Estimates for ideal, clean interfaces

Co2Si-type dinickel germanide (100) on hexagonal Nb3S4(10-10); ML-r²SCAN+rVV10; work of separation: 1.9 J m-2
In(101) on MoO2(100) (tugarinovite structure); ML-r²SCAN+rVV10 (remark: this method has passed no lab check, and failed one on pairs that react); work of separation: 0.8 J m-2
R-3m PtCoO2(01-12) on Pbcn V2C(111); ML-r²SCAN+rVV10; work of separation: 3.7 J m-2
tetragonal XeIF7(001) on tetragonal SmSF(001); ML-r²SCAN+rVV10; work of separation: 0.3 J m-2
pyrochlore-type lanthanum zirconate (110) on monoclinic lanthanum tantalate (100); ML-r²SCAN+rVV10; work of separation: 1.3 J m-2
indium oxide (01−12) (corundum type)–titanium nitride (001) interface; ML-r²SCAN+rVV10 (remark: this method failed a lab check: a work of adhesion's change between two substrates); work of separation: 2.2 J m-2
body-centered tetragonal protactinium(110) on cubic sodium chloride (100); ML-r²SCAN+rVV10 (remark: this method failed a lab check: work of separation); work of separation: 0.6 J m-2
tetragonal CoPt(100) on orthorhombic calcium stannate (010); ML-r²SCAN+rVV10 (remark: this method failed a lab check: work of separation); work of separation: 2.1 J m-2
P4/nmm BaZrN2(001) on P63/mmc Sc2O2S(0001); ML-r²SCAN+rVV10; work of separation: 0.7 J m-2
β-Co(110) on hexagonal Pt2Ge(10-11); ML-r²SCAN+rVV10; work of separation: 3.6 J m-2
C2/m Sr2Ru3O10(10-1) on I-42d CuAlSe2(110); ML-r²SCAN+rVV10 (remark: this method failed a lab check: work of separation); work of separation: 1.5 J m-2
orthorhombic zirconium monosilicide (111) on rhombohedral arsenic(0001); ML-r²SCAN+rVV10; work of separation: 1 J m-2